formula  theory  n-type Schottky barrier [eV]
fluorite-type barium fluoride (111) with a thallium(0001) overlayer  ML-r²SCAN+rVV10 with HSE06 band edges  3.01
lithium metasilicate-type lithium metasilicate (100) with a ruthenium(0001) overlayer  ML-r²SCAN+rVV10 with HSE06 band edges  3.27
Sr-terminated orthorhombic perovskite-type strontium zirconate (101) with a vanadium(110) overlayer  ML-r²SCAN+rVV10 with HSE06 band edges  0.79
ZrO2-terminated cubic perovskite-type barium zirconate (001) with a tungsten(110) overlayer  ML-r²SCAN+rVV10 with HSE06 band edges  1.20
Bi(0001) on Sr-ended SrHfO3(010) (orthorhombic perovskite structure)  ML-r²SCAN+rVV10 with HSE06 band edges  3.57
Sr-terminated orthorhombic perovskite-type strontium hafnate (010) with a scandium trialuminide (111) overlayer  ML-r²SCAN+rVV10 with HSE06 band edges  1.60
A-type sesquioxide-type lanthanum oxide (0001) with a palladium(111) overlayer  ML-r²SCAN+rVV10 with HSE06 band edges  2.92
rock salt-type sodium chloride (001) with a titanium nitride (001) overlayer  ML-r²SCAN+rVV10 with HSE06 band edges  1.65
lithiophosphate-type lithium phosphate (010) with a hafnium(0001) overlayer  ML-r²SCAN+rVV10 with HSE06 band edges  3.13
rock salt-type calcium oxide (110) with a platinum(111) overlayer  ML-r²SCAN+rVV10 with HSE06 band edges  2.77
Tl(0001) on Ga2O3(010) (β-gallia structure)  ML-r²SCAN+rVV10 with HSE06 band edges  1.15
Ni(111) on LiTaO3(10−10) (lithium niobate structure)  ML-r²SCAN+rVV10 with HSE06 band edges  1.57
Sr-terminated orthorhombic perovskite-type strontium stannate (010) with a palladium(001) overlayer  ML-r²SCAN+rVV10 with HSE06 band edges  1.00
rock salt-type potassium bromide (001) with a palladium(001) overlayer  ML-r²SCAN+rVV10 with HSE06 band edges  2.27
rock salt-type potassium chloride (001) with a gallium(010) overlayer  ML-r²SCAN+rVV10 with HSE06 band edges  3.62
AgMg(110) on ZnTiO3(0001) (ilmenite structure)  ML-r²SCAN+rVV10 with HSE06 band edges  0.90